Estimated by a model fitted to DFT

| crystal | theory | remark | result |
|---|---|---|---|
| Pnma LaRhO3(001) on R-3m RbLaO2(10-14) | estimated r2SCAN+rVV10 | - | separation work 1 J/m² |
| Pnnm Zr2Se(010) on P-3m1 HfS2(0001) | estimated r2SCAN+rVV10 | this method failed a lab check: work of separation | separation work 1.6 J/m² |
| CaGeN2(110)/Cd2GeAs4(001) interface | estimated r2SCAN+rVV10 | - | separation work 0.9 J/m² |
| Ru(0001)/SrAl4O7(100) interface | estimated r2SCAN+rVV10 | this method failed a lab check: work of separation | separation work 1 J/m² |
| LaSn3(100)/Ba2ZnAs2(010) interface | estimated r2SCAN+rVV10 | this method failed a lab check: work of separation | separation work 1.1 J/m² |
| Zr(10-11)/BiInO3(010) interface | estimated r2SCAN+rVV10 | this method failed a lab check: work of separation | separation work 4.7 J/m² |
| P-4m2 AlGaAs2(100) [zincblende (110)] on Ia-3 La2O3(110) | estimated r2SCAN+rVV10 | - | separation work 1.9 J/m² |
| Ir3Si(101)/Ta(110) interface | estimated r2SCAN+rVV10 | - | separation work 6.1 J/m² |
| Fm-3m LiF(100) on R-3m NaInS2(10-14) | estimated r2SCAN+rVV10 | - | separation work 0.3 J/m² |
| HfGe2(001)/LuS(100) interface | estimated r2SCAN+rVV10 | - | separation work 1.7 J/m² |
| Hf(0001)/Ge(110) interface | estimated r2SCAN+rVV10 | this method failed a lab check: work of separation | separation work 3.3 J/m² |
| Ce(111) coating on ZrSiO4(101) (zircon type) | estimated r2SCAN+rVV10 | this method failed a lab check: a work of adhesion's change between two substrates | ideal work of separation (W_sep) 2.1 J/m² |
| R-3m PtTe(0001) on R-3m CuRhO2(10-14) | estimated r2SCAN+rVV10 | this method failed a lab check: work of separation | separation work 0.8 J/m² |
| Pt2Si(112)/Cu3Sn(001) interface | estimated r2SCAN+rVV10 | - | separation work 2.2 J/m² |
| NbRu(101)/Sc2O2S(0001) interface | estimated r2SCAN+rVV10 | this method failed a lab check: work of separation | separation work 1.9 J/m² |
| Ti2GaC(0001)/Sr2Si(001) interface | estimated r2SCAN+rVV10 | this method failed a lab check: work of separation | separation work 1.9 J/m² |